NaKTeF₆ in P312, no. 149 by ML-r²SCAN => ab-plane hole mass 15.8 m_0
Ca3BeON2 in P4/mmm by ML-r²SCAN => ab-plane hole mass 0.60 m_0
K2O2S in I4/mmm by ML-r²SCAN => ab-plane hole mass 4.3 m_0
SrSnZn2F8 in I-4 by ML-r²SCAN => ab-plane hole mass 3.5 m_0
LiMnTl2H6 in P-3m1 by ML-r²SCAN => ab-plane hole mass 4.0 m_0
ScCa₂O₃I in P4/nmm, no. 129 by ML-r²SCAN+rVV10 => ab-plane hole mass 0.89 m_0
RbKLi2S2 in P4mm by ML-r²SCAN+rVV10 => ab-plane hole mass 1.05 m_0
Sn₂K₂Ge₂O₇ in P-3m1, no. 164 by ML-r²SCAN => ab-plane hole mass 1.81 m_0
BaCu₄GeO₁₇P₄ in P42₁2, no. 90 by ML-r²SCAN => ab-plane hole mass 24.2 m_0
Ta₃SeBr₄Cl₃ in P3m1, no. 156 by ML-r²SCAN+rVV10 => ab-plane hole mass 9.8 m_0
ordered Ba₀.₅Ca₀.₅Se₀.₅S₀.₅ in P6₃mc, no. 186 by ML-r²SCAN+rVV10 => ab-plane hole mass 1.30 m_0
CsFrB₂F₈ in R-3m, no. 166 by ML-r²SCAN => ab-plane hole mass 21.9 m_0